# Estimates from a network trained on simulations for possibly hypothetical materials (not simulated directly)

At the ML-DFT-r2SCAN level, ReB2-type osmium diboride shows an estimated band gap of 0.0 eV. At the ML-r2SCAN on a learned potential's paths level, Ba vacancy hopping in barium carbide (Ba₄C₅) [Pbam] (path: the easiest) shows a migration barrier of 0.7 eV. At the ML-DFT-r2SCAN level, Zr2Al3IrPtRh5 [R-3m] shows a plasma frequency of 3.4 eV. At the ML-DFT-r2SCAN level, bismuth vanadium selenide (BiV₂Se₄) [P3̄m1] shows a plasma frequency of 2.2 eV. At the ML model of a dielectric-dependent hybrid + spin-orbit coupling level, the NaSbO₃/Sr₀.₅Pb₀.₅Sn₀.₂₅Ti₀.₇₅O₃ heterojunction on a (001) Bi₀.₅Y₀.₅Ga₀.₂₅Sc₀.₇₅O₃ substrate (remark: this method failed a lab check) shows an electron barrier from the first layer into the second of 1.3 eV. At the ML-r2SCAN+rVV10 level, K(110) on MoO2(−101) (tugarinovite structure) (remark: this method failed a lab check) shows a work of separation of 1.2 J/m². At the ML-r2SCAN+rVV10 with HSE06 band edges level, the ZrS₃ monolayer/Ag(110) interface (remark: this method failed a lab check) shows an electron barrier of 0.1 eV. According to ML-DFT-r2SCAN, rubidium potassium technetium oxide (RbK₂TcO₄) [I4̄2m] has an estimated band gap of 1.3 eV. According to ML-r2SCAN+rVV10, scandium zirconium arsenide (ScZrAs₂) [P4/mmm] has a bulk modulus of 112 GPa. According to ML-r2SCAN+rVV10 with HSE06 band edges, the MoSSe monolayer (S side down)/TiC(100) interface (remark: this method failed a lab check) has an electron barrier of 0.4 eV. According to ML-DFT-r2SCAN, CrGa2Ni14Sb5N [Pmc21] has an energy of formation of -0.2 eV/atom. At the ML-r2SCAN+rVV10 level, LiScO2 [Pnma] shows an estimated band gap of 4.7 eV. According to ML-DFT-r2SCAN, amorphous Ga₀.₃₁Nb₀.₂₇Te₀.₁₉S₀.₂₃ (remark: a learned potential made the glass) has a static dielectric constant of 19. According to ML-r2SCAN+U, thallium palladium oxide (Tl₂Pd₂O₇) [Fd3̄m] (remark: without LO-TO splitting) has a top optical phonon of 670 cm-1. According to ML-r2SCAN+rVV10 with HSE06 band edges, SiO₂(101̄0) [P3₂21] with a CsPbCl₃(100) [Pm3̄m] overlayer has a valence offset (film less substrate) of 4.0 eV. At the ML-r2SCAN+rVV10 level, the (201̄) facet of barium copper thorium telluride (Ba₂Cu₂ThTe₅) [C2/m] shows a surface energy of 0.4 J/m2. At the ML-DFT-r2SCAN level, beryllium cobalt germanide (BeCo₇Ge₄) [R3m] shows a phonon-limited resistivity at 300 K of 25 μΩ cm. At the ML-r2SCAN with HSE06 band edges level, F on O's site in ReSb5O12(SO4)4 [R3] (in the growth that favours it most) (remark: further charges may be stable) shows a formation energy with Fermi level in mid gap of -0.5 eV. At the ML model of a dielectric-dependent hybrid + spin-orbit coupling level, NaNbO3/Sr0.5Pb0.5Hf0.75Ti0.25O3 on LaInO3(001) (remark: this method failed a lab check) shows a hole barrier from the first layer into the second of -0.5 eV. According to ML-DFT-r2SCAN, a Pd₂Ge/InGaAs₂(001) Schottky contact has an interface energy of 0.8 J/m². At the ML-DFT-r2SCAN level, lithium aluminum tin fluoride (LiAlSn₂F₁₂) [P3̄1c] shows a mean electron mass of 0.7 m_e. At the ML-DFT-r2SCAN level, the (11-1) surface of NiCuGa [Cm] shows a surface energy of 1.6 J/m2. At the ML-r2SCAN+rVV10 with HSE06 band edges level, a film of CuAu(101) on PbF₂(110) (fluorite structure) shows an electron barrier of 2.6 eV. According to ML-DFT-r2SCAN, AlHf₂Ba₄K₄Se₁₁ [P4/nmm] has an electronic permittivity by r2SCAN of 5.2.